Surrogate-model predictions

Pt (001) on a MnP-structured IrSi (011) substrate; surrogate r²SCAN+rVV10 (remark: this method has passed no lab check, and failed one on pairs that react); work of interfacial separation per unit area: 3.98 J m⁻²
Al (100) on Bi12GeO20 (100); surrogate r²SCAN+rVV10 (remark: this method failed a lab check: work of separation); interface separation energy: 1.57 J m⁻²
I4/mmm Bi2O2Se(103) on R-3m NaScO2(0001); surrogate r²SCAN+rVV10; interface separation energy: 0.54 J m⁻²
P-3m1 Sb2Te(0001) on Immm CsS(101); surrogate r²SCAN+rVV10 (remark: this method failed a lab check: work of separation); interface separation energy: 0.21 J m⁻²
PbF2 (111) on BaMg2P2 (0001); surrogate r²SCAN+rVV10; interface separation energy: 1.45 J m⁻²
YCu5 (10-10) on Bi2O3 (10-1); surrogate r²SCAN+rVV10 (remark: this method failed a lab check: work of separation); interface separation energy: 1.34 J m⁻²
Co2MnAl (100) on InGaAs2 (100) [zincblende (110)]; surrogate r²SCAN+rVV10 (remark: this method failed a lab check: work of separation); interface separation energy: 2.29 J m⁻²
Al (111) on LaOF (101); surrogate r²SCAN+rVV10 (remark: this method failed a lab check: work of separation); interface separation energy: 1.04 J m⁻²
TiN (001) on a rock salt-structured HfC (110) substrate; surrogate r²SCAN+rVV10 (remark: this method has passed no lab check, and failed one on pairs that react); work of interfacial separation per unit area: 2.88 J m⁻²
Fm-3m CeO2(111) on P3m1 CuScS2(11-20); surrogate r²SCAN+rVV10; interface separation energy: 1.07 J m⁻²
TiTe2 (0001) on LaCd (100); surrogate r²SCAN+rVV10; interface separation energy: 1.88 J m⁻²
NbRu (101) on Cu3Sn (100); surrogate r²SCAN+rVV10; interface separation energy: 3.51 J m⁻²
Pnma HfSi(210) on Fd-3m YRh2(100); surrogate r²SCAN+rVV10; interface separation energy: 3.8 J m⁻²
Fm-3m ThSe(100) on Pnma Sr2Ge(001); surrogate r²SCAN+rVV10 (remark: this method failed a lab check: work of separation); interface separation energy: 0.76 J m⁻²
BaO2H2 (001) on LiC (101); surrogate r²SCAN+rVV10; interface separation energy: 0.66 J m⁻²
Cmce P(010) on Cc Cu2GeSe3(010); surrogate r²SCAN+rVV10; interface separation energy: 0.24 J m⁻²